Estimated by a model fitted to DFT

With ML-estimated r2SCAN, we obtain for Zr on interstitial sites with charge +3 in GaN in P63mc (wurtzite) a migration barrier of 1.66 eV.
With ML-r2SCAN, we obtain for Hf_Ta + V_Ta complex in bcc Ta a migration barrier of 0.98 eV.
Calculations on the +4 state of interstitial Sn in Y3Al5O12 (garnet) with surrogate r2SCAN yield a diffusion barrier of 1.68 eV.
With ML-estimated r2SCAN, we obtain for interstitial W [+3] in ZrO2 in P21/c (monoclinic) a migration enthalpy of 2.68 eV.
With ML-predicted HSE06, we obtain for the interstitial Mn atom carrying total charge +3 in Sc2O3 in Ia-3 (bixbyite) a diffusion barrier of 1.31 eV.
Calculations on interstitial Cr diffusion in HfZrO4 in Pc (ordered ferroelectric, charge +3) with surrogate r2SCAN yield a migration barrier of 2.7 eV.
With ML-predicted r2SCAN, we obtain for Si on the O site paired with a O vacancy [-2] in polar orthorhombic HfO2 a hopping barrier for long-range diffusion of 3.14 eV.
Calculations on C on interstitial sites in the +2 charge state in GeO2 (α-quartz) with ML-predicted r2SCAN yield a diffusion barrier of 1.29 eV.
Calculations on migration of interstitial Si in BAs in F-43m (zinc-blende, charge +2) with ML-estimated r2SCAN yield a migration barrier of 1.59 eV.
Calculations on Hf(i), q = 0 in bixbyite Y2O3 with ML-estimated r2SCAN yield a hopping barrier for long-range diffusion of 1.7 eV.
Calculations on the Fe interstitial, q = +4 in anatase TiO2 with ML-estimated r2SCAN yield an activation energy for migration of 1.01 eV.
With ML-estimated r2SCAN, we obtain for vacancy-mediated P diffusion in Al2O3 in C2/m (θ-phase, on O's site, paired with a vacancy of O, charge -1) a rate-limiting migration barrier of 4.34 eV.